Surrogate-model predictions

compound  method  remark  result
Pm$\bar{3}$m ScRh$_{3}$(111)/P6$_{3}$/mmc WSe$_{2}$(0001) interface  surrogate r2SCAN+rVV10  this method failed a lab check: work of separation  ideal work of separation (W$_{sep}$) 1.55 J/m²
P2/c ZnWO$_{4}$(110)/I4/mmm Ba$_{2}$ZnN$_{2}$(110) interface  surrogate r2SCAN+rVV10  -  ideal work of separation (W$_{sep}$) 1.71 J/m²
Pm$\bar{3}$m MgAu(100)/Fm$\bar{3}$m BaTe(100) interface  surrogate r2SCAN+rVV10  this method failed a lab check: work of separation  ideal work of separation (W$_{sep}$) 0.86 J/m²
Sr-terminated SrHfO$_{3}$(010) with an Ir(001) overlayer  surrogate r2SCAN+rVV10  this method failed a lab check: a work of adhesion's change between two substrates  separation work 1.32 J/m²
Pm$\bar{3}$m NiAl(110)/P$\bar{4}$m2 InGaP$_{2}$(100) [zincblende (110)] interface  surrogate r2SCAN+rVV10  this method failed a lab check: work of separation  ideal work of separation (W$_{sep}$) 1.63 J/m²
I4/mmm Mn3Ga(001) on Fm-3m KH(110)  surrogate r2SCAN+rVV10  this method failed a lab check: work of separation  ideal work of separation (W$_{sep}$) 0.85 J/m²
Fd$\bar{3}$m LaRh$_{2}$(111)/P2$_{1}$3 PdGa(110) interface  surrogate r2SCAN+rVV10  -  ideal work of separation (W$_{sep}$) 3.26 J/m²
I$\bar{4}$3d Y$_{2}$C$_{3}$(100)/Fm$\bar{3}$m Pb(100) interface  surrogate r2SCAN+rVV10  -  ideal work of separation (W$_{sep}$) 1.35 J/m²